compound & space group & system & functional & remark & result \\
\hline
film of a-Nb0.6P0.4O2.5 on 4H-SiC & - & - & ML-r2SCAN with hybrid band edges & a learned potential made the glass; this method failed a lab check & conduction band discontinuity (insulator minus the semiconductor) 0.6 eV \\
AlLi5S4 & #11 & Al_Li center, Δμ at the growth limit of lowest defect ΔHf & ML-r2SCAN with HSE06 band edges & further charges may be stable & formation energy with the Fermi level at midgap 1.0 eV \\
Tb4Si3S12 & P21/c & - & ML-r2SCAN, without spin-orbit coupling, over all directions & - & me* 2.6 mₑ \\
As2GaLaMg & #15 & - & ML-r²SCAN & - & hole mass 0.5 mₑ \\
CMoTa & #8 & - & ML-r²SCAN & - & formation energy from the elements -0.4 eV per atom \\
Ge40Sb35Te25 glass & - & - & ML-r2SCAN with HSE06's shift & a learned potential made the glass; this method failed a lab check & estimated optical band gap Eg from the Tauc plot 0.3 eV \\
HfNi2Pd & P4/mmm & - & ML-r²SCAN & - & formation energy from the elements -0.6 eV per atom \\
ordered La4CuSi1.5Sn1.5 & #5 & - & ML-r²SCAN & - & estimated energy gap 0.0 eV \\
P63/mmc Ta4AlC3(0001) on Pnma CsPbBr3(010), fit 2 & - & - & ML-r2SCAN+rVV10 with HSE06 band edges & this method failed a lab check & φBn 1.0 eV \\
67.6In2O3–12.6Al2O3–19.8HfO2 glass (mol%) & - & - & ML-r²SCAN & a learned potential made the glass & low-frequency dielectric constant 16 \\
AsCa6Mg15Pd13 & #44 & Va_Pd⁰ center, Pd-rich growth conditions & ML-r²SCAN & - & defect formation energy 1.1 eV \\
PdAl4S3 & Pmmm & - & ML-r²SCAN & - & shear modulus of elasticity 37 GPa \\
Cmcm ZrSi(010)/Fm-3m TaN(100) stack, coincidence cell 2 & - & - & ML-r2SCAN+rVV10 & this method failed a lab check & separation work 2.2 J m⁻² \\
junction between NaTa0.25Sb0.75O3 and SrZrO3 on a (001) Ba0.5Pb0.5Zr0.25Sn0.75O3 substrate & - & - & an ML model of a dielectric-dependent hybrid with spin–orbit coupling & this method failed a lab check & electron barrier from the first layer into the second layer 2.5 eV \\
Sc2HfGe4Se9 & P-1 & Se on Hf's site & ML-DD-RSH-CAM & further charges may be stable & (+/0) defect level above the top of the valence band 0.1 eV \\
Ta0.49Mg0.43Y0.08O0.944N0.554 glass & - & - & ML-r²SCAN & a learned potential made the glass & formation energy -2.2 eV per atom \\
FeGa8HfMg7 & #31 & - & ML-r²SCAN & - & formation energy from the elements -0.1 eV per atom \\
B4Mn3(011) surface & #71 & - & ML-GGA-PBEsol & - & electron work function 4.5 eV \\
Rb3Sb2Sm(001) surface & #49 & - & ML-r2SCAN+rVV10 & - & γ_surf 0.3 J m⁻² \\
C2/m Ga2O3(100) deposited on 4H SiC(10-10) & - & - & ML-r2SCAN+rVV10 with HSE06 band edges & - & hole barrier from the film into the substrate -2.5 eV \\
Cmcm CaAg(111) on I41/amd YPO4(110) & - & - & ML-r2SCAN+rVV10 & this method failed a lab check & separation work 0.9 J m⁻² \\
B3O6Sc & #5 & - & ML-r²SCAN & - & me* 2.5 mₑ \\
Ge24As10Se66 glass & - & - & ML-r2SCAN with HSE06's shift & a learned potential made the glass; this method failed a lab check & estimated optical band gap Eg from the Tauc plot 1.7 eV \\
BaP2Rh2(101) surface & #139 & - & ML-r²SCAN & - & γ_surf 1.0 J m⁻² \\
Ba2InSbO6 & Fm-3m & interstitial H & ML-HSE06 & further charges may be stable & (+/0) defect level above the top of the valence band 2.6 eV \\
TlMgAsO4·6H2O & #31 & - & ML-r²SCAN & - & ion-clamped dielectric constant 2.6 \\
Ag3La3Se22Sn9 & #166 & - & ML-r2SCAN+rVV10 & - & ωp 1.7 eV \\
junction between β-Al1.25Ga0.75O3 and β-Al0.75Ga1.25O3 on a (001) β-Al1.5Ga0.5O3 substrate & - & - & an ML model of a dielectric-dependent hybrid with spin–orbit coupling & this method failed a lab check & hole barrier from the first layer into the second layer -0.1 eV \\
interface between CuZn(110) and rutile-type GeO2(100) & - & - & ML-r2SCAN+rVV10 with HSE06 band edges & - & φBn -0.2 eV \\
Cu3Ga15Pb2PtSc12 & #81 & Va_Sc⁰ center, Sc-rich growth conditions & ML-r²SCAN & - & defect formation energy 1.7 eV \\
58TiO2–42TeO2 glass (mol%) & - & - & ML-r2SCAN with HSE06's shift & a learned potential made the glass; this method failed a lab check & estimated optical band gap Eg from the Tauc plot 3.6 eV \\
Ir3Mg8Rh4Tc & #160 & - & ML-r²SCAN & - & shear modulus of elasticity 66 GPa \\